ML estimates for possibly hypothetical materials.

compound & space group & case & functional & VBM depth below vacuum [eV] \\
\hline
Gd$_{3}$BiMnTi$_{3}$O$_{14}$(01-12) surface & R-3m, #166 & from the bulk band edges & ML-r2SCAN & 5.85 \\